Neural-network predictions for known or invented materials (not simulated directly)

formula & symmetry & case & method & result \\
\hline
Hf2MoS6 & P-1 & at 300 K & ML-r²SCAN+U & mode-heat-capacity-weighted average anharmonic linewidth as a percentage of frequency 1.4 \\
ZnAuPd2 & Pmm2 & - & ML-DFT (r2SCAN) & cohesive energy per atom with spin-orbit coupling (SOC) 3.7 eV/atom \\